| crystal | symmetry | functional | electron polaron binding [meV] |
|---|---|---|---|
| monoclinic NiSiSeS2 | C2/m, #12 | ML-r2SCAN+rVV10 and r2SCAN | 16 |
| cubic GeAsS | P213, #198 | ML-r2SCAN | 15 |
| cubic Gd3B5O12 | Ia-3d, #230 | ML-r2SCAN | 357 |
| monoclinic NdP5 | P21/m, #11 | ML-r2SCAN | 8 |
| cotunnite-type BaH2 | - | ML-r2SCAN | 184 |
| rhombohedral CaSc2SnO6 | R3, #146 | ML-r2SCAN | 157 |
| monoclinic C10H13NO | P21, #4 | ML-r2SCAN+rVV10 and r2SCAN | 136 |
| orthorhombic ordered Ga0.875Al0.125As | Amm2, #38 | ML-r2SCAN+rVV10 and r2SCAN | 2 |
| tetragonal Tl5Te2Br | I4/mcm, #140 | ML-r2SCAN+rVV10 and r2SCAN | 7 |
| orthorhombic Sr2Sb2O7 | Cmc21, #36 | ML-r2SCAN | 118 |
| rhombohedral HfMgSi2O7 | R3, #146 | ML-r2SCAN | 299 |
| cubic Ra2Zr3TiO10 | F-43m, #216 | ML-r2SCAN | 296 |
| tetragonal MgP2 | P43212, #96 | ML-r2SCAN | 22 |
| ZnBe2Ge2O7 | Pmn21 | ML-r2SCAN | 130 |
| tetragonal BaCaMgN2 | I4mm, #107 | ML-r2SCAN | 63 |
| defect chalcopyrite ZnIn2Se4 | - | ML-r2SCAN+rVV10 and r2SCAN | 10 |